Estimates for ideal, clean interfaces

Q: What does ML-r²SCAN+rVV10 give for Im-3m Cs(110) on R-3c Fe2O3(01-12) (remark: this method failed a lab check: work of separation)?
A: The work per unit area to separate the interface into two free surfaces is 1 J/m^2.

Q: What does ML-r²SCAN+rVV10 give for the Pt(100)/CoPt(001) interface?
A: The work per unit area to separate the interface into two free surfaces is 4.7 J/m^2.

Task: estimate the ML-r²SCAN+rVV10 result for the Hf2S(0001)/RbPrSe2(0001) interface (remark: this method failed a lab check: work of separation).
Answer: work per unit area to separate the interface into two free surfaces 0.6 J/m^2

Q: What does ML-r²SCAN+rVV10 give for the TiSi2(010) (Fddd)/trigonal GeO2(10-11) interface (remark: this method failed a lab check: work of separation)?
A: The work per unit area to separate the interface into two free surfaces is 1.7 J/m^2.

Task: estimate the ML-r²SCAN+rVV10 result for the V3B4(001)/ErSb(100) interface.
Answer: work per unit area to separate the interface into two free surfaces 3 J/m^2

Task: estimate the ML-r²SCAN+rVV10 result for the WN(0001)/Al(111) interface.
Answer: work per unit area to separate the interface into two free surfaces 5.4 J/m^2

Q: What does ML-r²SCAN+rVV10 give for the Cu3Sn(001)/TiO2(100) (P42/mnm) interface (remark: this method failed a lab check: work of separation)?
A: The work per unit area to separate the interface into two free surfaces is 0.4 J/m^2.

Task: estimate the ML-r²SCAN+rVV10 result for the YB12(100)/KF(100) interface (remark: this method failed a lab check: work of separation).
Answer: work per unit area to separate the interface into two free surfaces 0.5 J/m^2

Task: estimate the ML-r²SCAN+rVV10 result for the δ-NbN(100)/TiB(001) interface.
Answer: work per unit area to separate the interface into two free surfaces 4.9 J/m^2

Task: estimate the ML-r²SCAN+rVV10 result for the Nb(100)/Sr4P2O(101) interface (remark: this method failed a lab check: work of separation).
Answer: work per unit area to separate the interface into two free surfaces 1.5 J/m^2

Q: What does ML-r²SCAN+rVV10 give for the MnPt(101)/CoSn2(100) interface?
A: The work per unit area to separate the interface into two free surfaces is 2.1 J/m^2.

Task: estimate the ML-r²SCAN+rVV10 result for the CaAg(111)/V8N(110) interface.
Answer: work per unit area to separate the interface into two free surfaces 2.3 J/m^2

Q: What does ML-r²SCAN+rVV10 give for Na(110) on Ga2O3(0001) (corundum structure) (remark: this method failed a lab check: a work of adhesion's change between two substrates)?
A: The reversible work per unit area to separate the interface into two free surfaces is 1.5 J/m^2.

Task: estimate the ML-r²SCAN+rVV10 result for the LaMg(100)/NaBr(100) interface (remark: this method failed a lab check: work of separation).
Answer: work per unit area to separate the interface into two free surfaces 0.3 J/m^2

Task: estimate the ML-r²SCAN+rVV10 result for the HfIr3(100)/V3B2(201) interface.
Answer: work per unit area to separate the interface into two free surfaces 6 J/m^2

Q: What does ML-r²SCAN+rVV10 give for the Ca3BiN(110)/Ca3AsN(100) interface?
A: The work per unit area to separate the interface into two free surfaces is 2.1 J/m^2.

Q: What does ML-r²SCAN+rVV10 give for the Li2O(111)/cubic GeTe(111) interface?
A: The work per unit area to separate the interface into two free surfaces is 0.3 J/m^2.

Task: estimate the ML-r²SCAN+rVV10 result for the hexagonal CuAlO2(11-20)/K3P(0001) interface.
Answer: work per unit area to separate the interface into two free surfaces 0.6 J/m^2

Task: estimate the ML-r²SCAN+rVV10 result for I41/a CaWO4(001) on P4/nmm WO3(001).
Answer: work per unit area to separate the interface into two free surfaces 0.6 J/m^2

Q: What does ML-r²SCAN+rVV10 give for the Ag(111)/PtTe(0001) interface?
A: The work per unit area to separate the interface into two free surfaces is 1.1 J/m^2.

Q: What does ML-r²SCAN+rVV10 give for the Os(0001)/Ru-terminated RuSi(111) (caesium chloride structure) interface (remark: this method has passed no lab check, and failed one on pairs that react)?
A: The reversible work per unit area to separate the interface into two free surfaces is 4.3 J/m^2.

Task: estimate the ML-r²SCAN+rVV10 result for the Ta2Ni(211)/LiBr(100) interface (remark: this method failed a lab check: work of separation).
Answer: work per unit area to separate the interface into two free surfaces 0.7 J/m^2

Q: What does ML-r²SCAN+rVV10 give for the Cu3Au(100)/TiSi(001) interface?
A: The work per unit area to separate the interface into two free surfaces is 3.3 J/m^2.

Q: What does ML-r²SCAN+rVV10 give for the CoGa(110)/SrTa2O6(100) interface (remark: this method failed a lab check: work of separation)?
A: The work per unit area to separate the interface into two free surfaces is 0.7 J/m^2.